Estimated by a model fitted to DFT

| Formula | Symmetry | System | Method | Remark | Result |
|---|---|---|---|---|---|
| polar orthorhombic HfO2 | No. 29 | La–O complex (La_Hf–O_i) | surrogate HSE06 hybrid DFT | shallow levels aren't counted | transition level (−/3−) above Ev 2.42 eV |
| diamond cubic Si | - | Ge–Mn complex (Ge_Si–Mn_i) | surrogate HSE06 hybrid DFT | - | Eb for Ge_Si^{0} + Mn_i^{2+} → (Ge_Si-Mn_i)^{2+} (energy cost of separating the pair) -0.01 eV |
| cubic In2O3 | - | Br–N complex (BrO–NO) | ML-predicted HSE06 hybrid DFT | - | Eb for Br_O^{+} + N_O^{2+} → (Br_O-N_O)^{3+} (energy cost of separating the pair) -0.42 eV |
| 4H-SiC | - | As–S complex (AsC–SC) | estimated HSE06 hybrid DFT | - | Eb for As_C^{+} + S_C^{+} → (As_C-S_C)^{2+} (energy cost of separating the pair) -0.47 eV |
| rutile TiO2 | No. 136 | diffusion of Ti-site As via Ti vacancies, q = -3 | ML-predicted r2SCAN meta-GGA | - | migration barrier 1.8 eV |
| c-BN | - | Si–Cl complex (Si_B–Cl_i) | ML-HSE06 hybrid DFT | - | Eb for neutral defects (energy cost of separating the pair) 2.94 eV |
| monoclinic ZrO2 | No. 14 | C–Mo complex (CZr–MoZr) | ML-HSE06 hybrid DFT | - | Eb for C_Zr^{4-} + Mo_Zr^{-} → (C_Zr-Mo_Zr)^{5-} (energy cost of separating the pair) 0.16 eV |
| α-quartz SiO2 | P3221 | Re on Si's site next to S on O's site | ML-estimated HSE06 hybrid DFT | shallow levels aren't counted | double donor level (2+/+) above Ev 1.86 eV |
| alpha-Al2O3 | R-3c | P on Al's site next to interstitial Co | ML-predicted HSE06 hybrid DFT | - | Eb for P_Al^{2+} + Co_i^{+} → (P_Al-Co_i)^{3+} (energy cost of separating the pair) -0.47 eV |
| alpha-GaN | - | Cl–O complex (Cl_N–O_i) | ML-estimated HSE06 hybrid DFT | shallow levels aren't counted | transition level (2+/0) above Ev 1.41 eV |